ML-r2SCAN+rVV10 gives Rb2AuI in R-3m a hole effective mass of 5 m_e.
ML-r²SCAN predicts that monoclinic TlFe₂IO₈ in C2/m has a hole effective mass of 2.8 m_e.
ML-r2SCAN+U gives triclinic Pb₅Hf₅O₁₄ in P1 a hole effective mass of 1.1 m_e.
ML-r²SCAN predicts that rhombohedral KNaScInO₄ in R3m has a hole effective mass of 3.0 m_e.
ML-r²SCAN gives rhombohedral ZnWMoN₄ in R3m a hole effective mass of 0.6 m_e.
ML-r²SCAN gives hexagonal Ba₂Zr₃ScH₃S₁₁ in P6₃/m a hole effective mass of 1.3 m_e.
ML-r²SCAN predicts that monoclinic FrCr₃S₅ in C2/m has a hole effective mass of 3.2 m_e.
ML-r²SCAN predicts that monoclinic ordered Na₀.₅Li₀.₅TaSiO₅ in P2₁ has a hole effective mass of 5 m_e.
ML-r2SCAN+U predicts that orthorhombic Ni(BrO₃)₂ in Pmn2₁ has a hole effective mass of 8 m_e.
ML-r2SCAN+rVV10 gives monoclinic AgF₂ in C2/m a hole effective mass of 2.9 m_e.
ML-r2SCAN+rVV10 gives monoclinic C₅H₆BrIN₄ in C2/c a hole effective mass of 6 m_e.
ML-r²SCAN gives monoclinic Na₂Sr₂WO₆ in C2/m a hole effective mass of 4 m_e.
ML-r2SCAN+rVV10 predicts that DyHCl2 in P21/m has a hole effective mass of 1.6 m_e.
ML-r2SCAN+rVV10 predicts that monoclinic TlHgIF₂ in P2₁/m has a hole effective mass of 1.1 m_e.
ML-HSE06 with spin-orbit coupling where it matters, averaged at 300 K, over all directions predicts that orthorhombic MgCaAl₂GeS₃ in Pmc2₁ has a ⟨m_h*⟩ (HSE06) of 0.5 m_e.
ML-r²SCAN gives orthorhombic MnGa₂O₄ in Imma a hole effective mass of 2.1 m_e.
ML-r2SCAN+rVV10 gives orthorhombic CsBeDyTe₃ in Cmcm a hole effective mass of 0.4 m_e.
ML-r²SCAN gives Mg18Po3P4O34 in P2/c a hole effective mass of 6 m_e.
ML-r2SCAN, averaged at 300 K, over all directions predicts that monoclinic In₂Sn₅O₁₁ in C2/m has an average effective mass of holes of 1.7 m_e.
ML-r2SCAN+rVV10 predicts that trigonal Mg₃O₂S in P3 has a hole effective mass of 2.4 m_e.
ML-r²SCAN gives orthorhombic Na₂HgTe₂ in Ibam a hole effective mass of 0.8 m_e.
ML-r²SCAN gives rhombohedral Zr₂In₅Ir₃F₂₈ in R3̄m a hole effective mass of 13 m_e.
ML-r²SCAN gives hexagonal K₂PbO₃ in P6₃/mcm a hole effective mass of 6 m_e.
ML-HSE06 with spin–orbit coupling predicts that monoclinic Cu₂SiO₄ in P2/c has a hole effective mass of 6 m_e.
ML-r2SCAN+U gives orthorhombic Ta₄TiIn₄Mo₃O₂₄ in I2₁2₁2₁ a hole effective mass of 6 m_e.
ML-r²SCAN predicts that orthorhombic Cs₃(B₁₂H₁₂)Cl in Cmcm has a hole effective mass of 4 m_e.
ML-r2SCAN+U predicts that monoclinic Si₃S₅(SH) in Cm has a hole effective mass of 4 m_e.
ML-r2SCAN+rVV10 predicts that orthorhombic K₂LiGaAs₂ in Cmce has a hole effective mass of 0.8 m_e.
ML-r²SCAN predicts that monoclinic LiAlCl₄ in P2₁/c has a hole effective mass of 7 m_e.
ML-r2SCAN+rVV10 gives Ba2GeTe4 in C2/m a hole effective mass of 0.6 m_e.
ML-r2SCAN+rVV10 predicts that hexagonal K₆MnSe₄ in P6₃mc has a hole effective mass of 9 m_e.
ML-r²SCAN predicts that triclinic ordered CrBiTe₁.₅S₁.₅ in P1 has a hole effective mass of 0.7 m_e.